# ML estimates for materials that may not exist

With ML-r²SCAN+rVV10, we obtain for F-43m BeS(110) on F-43m AlAs(110) an interface dipole potential step ΔV of -0.16 eV.
Calculations on Pm-3m MgAu(100) on Pbcn AlTaO4(010) with ML-r²SCAN+rVV10 yield an interface dipole potential step ΔV of 0.33 eV.
Calculations on dicalcium germanide (001) (Pnma) with a magnesium indium sulfide (100) (Fd3̄m) overlayer with ML-r²SCAN+rVV10 yield an interface dipole potential step ΔV of 2.43 eV.
With ML-r²SCAN+rVV10, we obtain for barium titanate (112̄0) (R3m) with an aluminum arsenide (110) (F4̄3m) overlayer an interface dipole potential step ΔV of 1.88 eV.
With ML-r²SCAN+rVV10, we obtain for lead selenide (100) (Fm3̄m) with a potassium tantalate (110) (Pm3̄m) overlayer an interface dipole potential step ΔV of -0.21 eV.
With ML-r²SCAN+rVV10, we obtain for bismuth telluride (0001) (R3̄m) with a molybdenum monocarbide (112̄0) (P6̄m2) overlayer an interface dipole potential step ΔV of -0.06 eV.
Calculations on tantalum(V) nitride (110) (Cmcm) with a dysprosium dihydride (111) (Fm3̄m) overlayer with ML-r²SCAN+rVV10 yield an interface dipole potential step ΔV of -1.11 eV.
Calculations on Pnnm PtGe2(101) on F-43m AlAs(110) with ML-r²SCAN+rVV10 yield an interface dipole potential step ΔV of -0.12 eV.
Calculations on lanthanum ferrite (100) (Pnma) with a Co₂FeAl (110) (Fm3̄m) overlayer with ML-r²SCAN+rVV10 yield an interface dipole potential step ΔV of 0.76 eV.
Calculations on R-3m RbTmS2(10-11) on R3m Sb2TeSe2(0001) with ML-r²SCAN+rVV10 yield an interface dipole potential step ΔV of -0.84 eV.
Calculations on Ia-3 Y2O3(110) on P42/mnm TiO2(100) with ML-r²SCAN+rVV10 yield an interface dipole potential step ΔV of -2.28 eV.
Calculations on HZO (110) (P1̄) [baddeleyite (110)] with a SrBi₂O₄ (100) (C2/m) overlayer with ML-r²SCAN+rVV10 yield an interface dipole potential step ΔV of -1.32 eV.